Crystal & Theory & Remark & Zero-frequency dielectric constant \\
\hline
Ge–As–Te–S glass (10 at.% Ge, 33 at.% As, 20 at.% Te and 37 at.% S) & ML-r2SCAN meta-GGA & a learned potential made the glass & 12.0 \\